Estimated by a model fitted to DFT

We ran ML-predicted r2SCAN+rVV10 on P-3m1 PtSe2(0001) on P213 CoSi(100) and found that its interfacial work of separation is 1.21 J m-2. We ran ML-predicted r2SCAN+rVV10 on I4/mcm CuAl2(211) on Fm-3m La(111) and found that its interfacial work of separation is 2.62 J m-2.